Approximate values: calculated results with some random noise added.

Result for rhombohedral KSmS2(10-14) with a cubic NbRuSb(110) overlayer (remark: 4f levels left out), approximate r2SCAN+rVV10 with HSE06 band edges level, valence band lineup (film measured from the substrate): about 1.60 eV.
What does approximate DFT (r2SCAN) give for the energy for Ge-site substitution in the second Si0.75Ge0.25 atomic layer with respect to the main interfacial site of tin occupying germanium or silicon sites at the interface of silicon grown on (001)-oriented Si0.75Ge0.25 (areal density 1.66 × 10¹⁴ cm⁻²) (remark: the alloy is an ordered stand-in)? about -0.01 eV.
When C hopping between interstitial positions in corundum aluminium oxide (R-3c, q = +4) (remark: r2SCAN's barrier changed by +0.65 eV from the smaller supercell to the larger, so it may not be converged in the cell's size) is treated with approximate hybrid DFT (HSE06), the E_m (3D) is 3.64 eV.
Q: What is the approximate hybrid DFT (HSE06) binding energy of the complex (isolated defects minus complex) for neutral defects for a hafnium–oxygen divacancy in ferroelectric orthorhombic hafnium dioxide (remark: the host may rearrange around v_Hf–v_O(0); v_Hf(0) can rearrange into a lower defect; the host may rearrange around v_Hf(0); v_Hf can rearrange into a lower defect)? A: 6.7 eV.
Turning to Zn0.3125Mg0.6875S0.6875Se0.3125/Zn0.8125Mg0.1875Se on GaAs(001), the approximate HSE06+SOC conduction band lineup (second layer measured from the first layer) amounts to -0.23 eV.
The metastable donor ionization energy (+/0) for an oxygen divacancy in θ-aluminium oxide, according to approximate hybrid DFT (HSE06), is about 3.51 eV.
Approximate DFT (r2SCAN) predicts the dopant energy difference (Si0.5Ge0.5 interior minus Si interior) for the Si0.5Ge0.5/Si(110) heterostructure with an interfacial Ge or Si atom replaced by Tl (areal density 1.19 × 10¹⁴ cm⁻²) (remark: the alloy is an ordered stand-in) to be -0.10 eV.
Going by approximate hybrid DFT (HSE06), the segregation energy from bulk Si for Sn in place of Ge or Si at the interface of Ge on Si(111) (1.95×10¹⁴ per cm²) should be about -0.07 eV.
At the approximate r2SCAN+rVV10 with HSE06 band edges level, the conduction band lineup (film measured from the substrate) for tetragonal nickel fluoride (101) with a PuBr3-type dysprosium chloride (021) overlayer (remark: 4f levels left out) is about -0.87 eV.
